Formula & Space group & Method & Estimated Eg [eV] \\
\hline
Al2SbSe4Cl7 & P21/c & ML-HSE06 hybrid DFT & 2.56 \\
ordered Sr0.75Ca0.25Ag2Ge & Fm-3m & ML-HSE06 hybrid DFT & 0.00 \\